{"formula": "amorphous tin-germanium-antimony-tellurium (10 at.% Sn, 27 at.% Ge, 11 at.% Sb and 52 at.% Te)", "xc": "ML-r2SCAN with HSE06's shift", "remark": "a learned potential made the glass; this method failed a lab check", "predicted Tauc bandgap Eg [eV]": 0.40}
{"formula": "Ta3GeC", "sg": "Cmcm, #63", "xc": "ML-r²SCAN", "E_f [eV/atom]": -0.55}